formula & symmetry & case & method & result \\
\hline
Mo2FeBa3O9 & P6_3/mmc, no. 194 & - & ML-r2SCAN+U & mass-specific isochoric heat capacity at 298 K 0.382 J g⁻¹ K⁻¹ \\
Zn3Ni2Sc2 & C2/m, no. 12 & - & ML-r2SCAN meta-GGA & imaginary part of the interband dielectric function at 1.25 eV 26.7 \\
BiHgTlF6 & P312, no. 149 & - & ML-r2SCAN shifted to the HSE06 gap & νd 26.5 \\
Fm-3m CaF2(111) on Pnma Cd2GeAs4(100) & - & - & ML-r2SCAN+rVV10 & dipole potential step across the interface -0.52 eV \\
CuOs2Ge2 & P6_3/mmc, no. 194 & - & ML-r2SCAN meta-GGA & modulus of elasticity 209 GPa \\
SnCaTeO6 & P2_1/c, no. 14 & 300 K & ML-r2SCAN meta-GGA & percentage of lattice thermal conductivity from wave-like tunnelling 4.4 \\
Ba3In18Fe2Ir3Pt10 & P2 & - & ML-r2SCAN meta-GGA & ωp,max 3.13 eV \\
Au5Ni2CuAl4Sc2La5 & C2, no. 5 & - & ML-r2SCAN meta-GGA & smallest principal value of unscreened ħω_p 2.08 eV \\